Within ML-r²SCAN, the sodium terbium sulfide NaTbS2 (R-3m) (T = 300 K) is found to have a median free path of the heat carriers of 21.1 nm.